Machine-learning estimates (not first-principles results).

Ba2Ir2InAl3 in Cm, No. 8
functional: ML-DFT-r2SCAN
shear modulus: 29.2 GPa